Output of a DFT surrogate for real and hypothetical materials (not calculations):

ZnGa8 (space group I4/mmm) by ML-DFT-r2SCAN (remark: probably metallic, and in good metals electrons carry most of the heat) => minimum lattice contribution to the thermal conductivity 0.466 W m⁻¹ K⁻¹
Ti<sub>3</sub>SiNi<sub>13</sub>As<sub>8</sub> (space group Pmm2) by ML-DFT-r2SCAN => Θ<sub>D</sub> 394 K
CuSbTe (space group P213) by ML-DFT-r2SCAN => inverse volume compressibility 64 GPa
cubic BaSnO<sub>3</sub>(100)/cubic GaSb(100) interface by ML-r2SCAN+rVV10 => interface dipole Δ -0.38 eV
BaLa2Se4 (space group I-42d) by ML-r2SCAN+SOC => r²SCAN energy gap with spin-orbit interaction 2.11 eV
MnSi (space group C2/m) by ML-DFT-r2SCAN => maximum integrated spin magnetization within an atomic sphere 2.59 Bohr magnetons
Mg6CuSi4Pd20Rh (space group P-4m2) by ML-DFT-r2SCAN => ρ<sub>0</sub> × λ 21.3 ×10⁻¹⁶ Ω m²
Pd<sub>3</sub>MoTi<sub>4</sub> (space group P4/mmm) by ML-DFT-r2SCAN => current spin polarization 0 %
TmZnW2O8 (space group P2/c) by ML-DFT-r2SCAN => density-of-states mass of conduction electrons 6.5 m_0
In<sub>2</sub>CaP<sub>2</sub> (space group P6<sub>3</sub>/mmc), Ge on the P site, under the most favorable growth conditions for the defect by ML-r2SCAN with HSE06 band edges (remark: further charges may be stable) => formation energy at the VBM for charge state 0 0.51 eV
CaSi10N14 (space group P3m1) by ML-r2SCAN shifted to the HSE06 gap => birefringence at a wavelength of 589 nm 0.0124
MnMg<sub>2</sub>SbO<sub>6</sub> (space group P2<sub>1</sub>/m) by ML-DFT-r2SCAN => spin-wave bandwidth 16.1 meV